Surrogate-model predictions for materials that may not exist (not calculations).

[ML-r2SCAN+rVV10 with HSE06 band edges] P-3m1 CaMg2Bi2(0001) on Pm-3m SrTiO3(110): hole barrier from CaMg₂Bi₂ into SrTiO₃ = 3.71 eV